Values estimated by a neural network for materials that may not exist (not first-principles results).

1. Nb53Ge26As21 glass: ML-r2SCAN+rVV10 (remark: a learned potential made the glass) mass density 7.4 g cm⁻³
2. SnO2–Ga2O3–GeO2 glass (58.6 mol% SnO2, 27.4 mol% Ga2O3, 14 mol% GeO2): ML-r2SCAN+rVV10 (remark: a learned potential made the glass) mass density 5.9 g cm⁻³
3. Se50Ge31Sb19 glass: ML-r2SCAN+rVV10 (remark: a learned potential made the glass) mass density 5.0 g cm⁻³
4. amorphous Zn41P29Zr10Co20: ML-DFT-r2SCAN (remark: a learned potential made the glass) mass density 6.4 g cm⁻³
5. amorphous Te84Nb16 oxide: ML-r2SCAN+rVV10 (remark: a learned potential made the glass) mass density 5.4 g cm⁻³
6. GeO2-SrO-B2O3-Al2O3 glass (molar ratio 83.5:13.4:2.1:1): ML-r2SCAN+rVV10 (remark: a learned potential made the glass) mass density 4.0 g cm⁻³
7. Al2O3–Nb2O5–PbO glass (44.2 mol% Al2O3, 22.5 mol% Nb2O5, 33.3 mol% PbO): ML-r2SCAN+rVV10 (remark: a learned potential made the glass) mass density 4.8 g cm⁻³
8. ZnO–Ga2O3–SnO2 glass (62.3 mol% ZnO, 29.9 mol% Ga2O3, 7.8 mol% SnO2): ML-r2SCAN+rVV10 (remark: a learned potential made the glass) mass density 5.5 g cm⁻³